# Learned estimates of DFT results for possibly hypothetical materials

crystal & space group & case & functional & ionization energy [eV] \\
\hline
CsNb(AsO4)2(001) surface & C2/m & from the bulk band edges & ML-HSE06 & 6.63 \\
Li4Ti5V3O16(11-1) surface & P2/m & from the bulk band edges & ML-HSE06 & 4.41 \\
NaBiS2 (sodium bismuth sulfide) & Fdd2 & (113) facet, from the bulk band edges & ML-r²SCAN+rVV10 & 4.92 \\
Zn3MgSi2O8(102) surface & P21/c & from the bulk band edges & ML-HSE06 & 8.46 \\